Calculated results with some random noise added

monoclinic HfO₂ [P2₁/c, #14], defect pair of barium incorporated on the hafnium sublattice and tin incorporated on the hafnium sublattice (BaHf–SnHf) by approximate HSE (remark: the host may rearrange around Ba_Hf–Sn_Hf(+1); a lower state of Ba_Hf–Sn_Hf(+1) may be missing; the host may rearrange around Ba_Hf–Sn_Hf(0)) → (0/+) thermodynamic transition level above the valence band edge 0.8 eV
Si, defect pair of a substitutional boron dopant and interstitial nickel (B_{Si}–Niᵢ) by approximate HSE → E_bind (energy cost of separating the pair) for neutral pair from neutral constituents 0.47 eV
ordered ferroelectric HfZrO₄ [Pc, #7], interstitial platinum (Ptᵢ) diffusion, charge state +2 by approximate r²SCAN → energy barrier for migration along [1 0 0] 2 eV
GaN, interstitial iron (Feᵢ) diffusion, charge state +2, unpaired electrons: 4 by approximate r²SCAN → energy barrier for migration within the (0 0 1) plane 0.91 eV
4H-SiC, defect pair of beryllium incorporated on the silicon sublattice and scandium incorporated on the silicon sublattice (BeSi–ScSi) by approximate HSE (remark: Be_Si–Sc_Si can rearrange into a lower defect) → E_bind (energy cost of separating the pair) for Fermi energy at the conduction band edge -1.21 eV
hafnon (HfSiO₄), defect pair of phosphorus incorporated on the silicon sublattice and titanium incorporated on the hafnium sublattice (PSi–TiHf) by approximate HSE → E_bind (energy cost of separating the pair) for (P_{Si}–Ti_{Hf})′′ from P_{Si}′ + Ti_{Hf}′ 0.11 eV
alpha-Al₂O₃, defect pair of magnesium incorporated on the aluminum sublattice and zinc incorporated on the aluminum sublattice (MgAl–ZnAl) by approximate HSE → E_bind (energy cost of separating the pair) for neutral pair from neutral constituents 0.2 eV
cubic Y₂O₃, defect pair of aluminum incorporated on the yttrium sublattice and interstitial hydrogen (Al_{Y}–Hᵢ) by approximate HSE → (+/2+) thermodynamic transition level above the valence band edge 0.63 eV
rhombohedral perovskite LaAlO₃, aluminum–oxygen divacancy (VAl–VO) by approximate HSE → E_bind (energy cost of separating the pair) for Fermi energy at the conduction band edge -0.15 eV
cubic CaF₂, calcium divacancy (VCa–VCa) by approximate HSE (remark: the host may rearrange around v_Ca–v_Ca(-2); v_Ca–v_Ca(-3) may not be converged) → (3-/2-) thermodynamic transition level above the valence band edge 3.35 eV
monoclinic ZrO₂ [P2₁/c, #14], interstitial aluminum (Alᵢ) diffusion, charge state +3 by approximate HSE → energy barrier for migration within the (1 0 0) plane 2 eV
tetragonal GeO₂, germanium–oxygen divacancy (VGe–VO) by approximate HSE (remark: v_Ge–v_O(-4) may not be converged; v_Ge–v_O can rearrange into a lower defect; at or just beyond a band edge in HSE06) → (4-/2-) thermodynamic transition level above the valence band edge 4.28 eV
monoclinic Ga₂O₃, defect pair of iron incorporated on the gallium sublattice and zirconium incorporated on the gallium sublattice (FeGa–ZrGa) by approximate HSE → E_bind (energy cost of separating the pair) for Fermi level at the host's own trapped hole's level -0.11 eV
cubic diamond (C), defect pair of a substitutional arsenic dopant and a substitutional arsenic dopant (AsC–AsC) by approximate HSE (remark: As_C–As_C(-1) has rearranged away from the named sites; the host may rearrange around As_C–As_C(-1); As_C–As_C(-1) may not be converged) → E_bind (energy cost of separating the pair) for Fermi energy at the conduction band edge 2.53 eV
AlN, defect pair of zinc incorporated on the aluminum sublattice and the aluminum vacancy (ZnAl–VAl) by approximate HSE (remark: Zn_Al–v_Al(-4) may not be converged; Zn_Al–v_Al can rearrange into a lower defect) → (4-/3-) thermodynamic transition level above the valence band edge 3.47 eV